Formula  Symmetry  System  Functional  Remark  Charge-state transition level (+1/0) referenced to the VBM [eV]
tetragonal CuFSSr  P4/nmm, No. 129  hydrogen interstitial defect (H_i)  ML-r2SCAN with HSE06 band edges  further charges may be stable  1.2
antifluorite sodium oxide  -  hydrogen interstitial defect (H_i)  ML-HSE06  further charges may be stable  3.0
NaBTeS  Cc  Sb on Te's site  ML-r2SCAN with HSE06 band edges  further charges may be stable  0.6
orthorhombic ordered Cs0.5Rb0.5AuO  Amm2, No. 38  barium-on-rubidium substitution (BaRb)  ML-r2SCAN with HSE06 band edges  further charges may be stable  2.3